Estimated by a model fitted to DFT

surrogate r2SCAN+rVV10 gives the β-W(100)/PbFCl-type BaHBr(001) interface (remark: this method failed a lab check: work of separation) an interfacial work of separation of 0.7 J m⁻².
surrogate r2SCAN+rVV10 gives the C15 PrMg2(110)/cubic RuAl(100) interface an interfacial work of separation of 4.37 J m⁻².